Approximate values from a learned model (not calculations):

formula, space group, system, theory, lattice thermal diffusivity [mm²/s]
GaMnNd3S7, #173, 300 K, ML-r2SCAN, 1.09
BeNa2SiSe4, #7, 300 K, ML-r2SCAN, 0.76
SrGd2PdO5, P4/mbm, at 300 K, ML-r2SCAN, 0.95
alpha-Gd2NCl3, -, 300 K, ML-r2SCAN, 0.90
Os4ThAs9P3, #146, 300 K, ML-r2SCAN, 2.83
TaK7I6O3, #2, 300 K, ML-r²SCAN+rVV10, 0.378
SnAgLa3S7, #173, 300 K, ML-r2SCAN, 1.06
Ba2GeC2O2, P21/m, at 300 K, ML-r²SCAN+rVV10, 0.94
Sn2Al3F17, #8, 300 K, ML-r2SCAN, 1.03
AlGdBr3N, #82, 300 K, ML-r2SCAN, 0.66
Bi2Ca2Sr2O, #139, 300 K, ML-r²SCAN+rVV10, 2.39
FeMn2CaLi2O6, #5, 300 K, ML-r²SCAN+U, 1.25
ZnAu2SiTeSe3, #8, 300 K, ML-r2SCAN, 0.41
ZrMnSe3, #12, 300 K, ML-r²SCAN+rVV10, 0.75
Ba2YW2O12As, #88, 300 K, ML-r2SCAN, 0.73
SnFe2ZnO6, #146, 300 K, ML-r²SCAN+U, 2.26